At the ML-DFT (r2SCAN) level, InPd$_2$Zr$_2$Sb (space group No. 122) shows a static dielectric constant ε$_0$ of 23.6.
At the ML-r2SCAN+U level, Sr$_2$ZnNi$_2$P$_4$O$_{16}$ (space group No. 1) shows a B$_0$ of 73 GPa.
At the ML-DFT (r2SCAN) level, the Cd$_2$SeTe (110)/Be interface shows an interfacial energy of 1.58 J m⁻².
At the ML-r2SCAN+U level, Cu$_2$(NO$_3$)$_4$·5H$_2$O (space group No. 15) (remark: without LO-TO splitting) shows an ω$_{max}$(Γ) of 3647 cm-1.
According to ML-DFT (r2SCAN), the V$_\text{Mo}^{0}$ defect in MoSb$_2$S (space group No. 12) (Mo-rich) has a formation energy E$_f$ of 2.67 eV.
At the ML-DFT (r2SCAN) level, Si$_2$InAsO$_8$ (space group No. 81) (remark: without LO-TO splitting) shows an ω$_{max}$(Γ) of 1114 cm-1.
According to ML-r2SCAN+rVV10, Fm-3m BaO(100) on P42/mnm MgF2(110) (remark: this method failed a lab check) has a separation work of 0.41 J m⁻².
According to ML-DFT (r2SCAN), PdFeOTe (space group No. 129) has an E$_{form}$ of -0.64 eV per atom.
According to ML-DFT (r2SCAN), amorphous Al91Mo9 oxynitride with 35% N (remark: a learned potential made the glass) has a low-frequency dielectric constant of 10.5.
According to ML-r2SCAN with HSE06 band edges, the Si (001)/ErGa$_2$ interface, with segregated Ga (remark: this method failed a lab check; 4f levels left out) has a Schottky barrier Φ$_n$ of 0.25 eV.
At the ML-hybrid DFT (HSE06) level, Ac2LaFe3F18 (space group R-3) shows a predicted VBM–CBM gap of 5.26 eV.
According to ML-r2SCAN+rVV10, a P6$_4$22 TaSi$_2$ (10$\bar{1}$1)/Cmce BaSiN$_2$ (010) stack (remark: this method failed a lab check) has a separation work of 0.73 J m⁻².
At the ML-DFT (r2SCAN) level, a pair of Co_In and In_Co antisite defects in InCo$_2$Sm (space group No. 51) (charge: 0) shows an energy cost of swapping two nearby atoms of 1.22 eV.
At the ML-DFT (r2SCAN) level, IrLaGeSi (space group No. 63) shows a plasma frequency ω$_p$ of 4.41 eV.
At the ML-r2SCAN+rVV10 level, the interface between Os (0001) and GaN (10$\bar{1}$0) (remark: this method failed a lab check) shows an ideal work of separation (W$_{sep}$) of 2.46 J m⁻².
According to ML-DFT (r2SCAN), BaVIn4 (space group Cmcm) has a plasma frequency ω$_p$ of 2.63 eV.